All values below are estimates from a machine-learned model of what the named method would give, not calculations or measurements. Some random noise has been added.

According to ML-estimated HSE06, the interstitial binding energy (relative to the existing neutral cluster and a distant neutral interstitial, positive if bound) for diamond cubic silicon (Fd-3m) containing the Nb_i defect attached to a dopant-vacancy complex of composition Bi4V equals 0.9 eV.
The ML-estimated HSE06 number for the binding energy of the complex (neutral defects, positive = bound) of interstitial Hf next to interstitial Mn in diamond-cubic Ge (Fd-3m) is 1.7 eV.
Applied to C on Ge's site next to La on Ge's site in diamond-cubic Ge (Fd-3m), ML-estimated HSE06 gives the binding energy (positive if they attract) (between neutral defects) as 1.43 eV.
According to ML-estimated HSE06, the binding energy (positive if they attract) (between neutral defects) for the selenium-lithium pair (Se_Ge–Li_Si) in zinc blende Si₀.₅Ge₀.₅ (atomically ordered alloy) equals 2.8 eV.
When the Ru-H pair (Ru$_\text{Ge}$–H$_\text{i}$) in zinc-blende Si$_{0.5}$Ge$_{0.5}$ (ordered alloy) is treated with ML-estimated HSE06, the E$_b$ (positive if bound) for neutral defects is 2.17 eV.
ML-estimated HSE06 E_bind (neutral pair from neutral constituents, positive = bound) for the F-Ni pair (F(i)–Ni(Si)) in zincblende SiGe (#216, alloy in an ordered configuration): 0.6 eV.
If ML-estimated HSE06 is used for diamond cubic silicon (No. 227) containing sodium at an interstitial site attached to a vacancy decorated with two B on adjacent substitutional sites, the resulting capture energy (drop in energy on adding one neutral interstitial to the neutral cluster) is 3.3 eV.
The ML-estimated HSE06 value of the binding energy (energy released on pairing) for neutral defects for Au at an interstitial site adjacent to a substitutional La impurity at the Ge site in zincblende SiGe (F-43m, no. 216, modeled as an ordered alloy) is 2.34 eV.
Note on a vacancy decorated with one Be and one Bi on adjacent substitutional sites in α-germanium: total complex binding energy (summed formation energies of the neutral constituents minus that of the neutral cluster) with ML-estimated HSE06 is about 2.8 eV.
Within the ML-estimated HSE06 approximation, the sequential binding energy (energy with which the preformed neutral cluster holds one further neutral interstitial) for one iron atom in an interstitial position attached to a vacancy decorated with three Be on adjacent substitutional sites in α-Ge takes the value 1.8 eV.
ML-estimated HSE06 puts the binding energy of the complex (positive means attraction) for neutral defects for a Fe–Cl defect pair (Fe_Si–Clᵢ) in silicon at 1.19 eV.
The ML-estimated HSE06 result for the binding energy (energy released on pairing) for neutral defects of a vacancy–Hf defect pair (Va(Ge)–Hf(i)) in zinc-blende SiGe (F-43m, ordered alloy) is 3.09 eV.
Estimated pair binding energy (neutral pair from neutral constituents, positive if bound) for the Au-Sb pair ($\mathrm{Au_{i}}$–$\mathrm{Sb_{Si}}$) in zinc-blende SiGe (compositionally ordered alloy) (ML-estimated HSE06): about 0.9 eV.
ML-estimated HSE06 | substitutional Fe complexed with substitutional Cl in elemental silicon-I | pair binding energy for neutral defects (energy released on pairing) | about 2.1 eV
System: the complex formed when the W_i defect joins a dopant-vacancy complex of composition In4V in Si-I; functional: ML-estimated HSE06; trapping energy (energy released when the neutral cluster binds one more neutral interstitial): 1.4 eV.
According to ML-estimated HSE06, the binding energy (positive if they attract) (between neutral defects) for the (P_Si + Naᵢ) complex in zinc-blende Si₀.₅Ge₀.₅ (ordered alloy) equals 0.7 eV.
